Learned estimates of DFT results (not first-principles results).

[ML-DFT (r2SCAN)] Fe0.69Cr0.11B0.2 amorphous alloy (remark: a learned potential made the glass): density = 7.22 g/cm³